Machine-learning estimates, not calculations

Calculations on the cubic BaMoO3(100)/cubic LaZn(110) interface with ML-predicted r2SCAN+rVV10 yield a work of separation of 3 J/m². With ML-predicted r2SCAN+rVV10, we obtain for the bcc Na(110)/hexagonal TiB2(10-11) interface a work of separation of 1.3 J/m². With ML-predicted r2SCAN+rVV10, we obtain for Sn(100) on PtCoO2(11−20) (delafossite structure) (remark: this method has passed no lab check, and failed one on pairs that react) a work of separation of 2 J/m². With ML-predicted r2SCAN+rVV10, we obtain for the rhombohedral Pd20Te7(01-12)/monoclinic Gd3BiO3(100) interface (remark: this method failed a lab check: work of separation) a work of separation of 1.6 J/m².